At the ML-r2SCAN with HSE06's shift level, glassy titanium yttrium oxide (Y/(Ti+Y) = 0.49) (remark: a learned potential made the glass; this method failed a lab check) shows an estimated optical gap E_opt from Tauc extrapolation of 4.4 eV.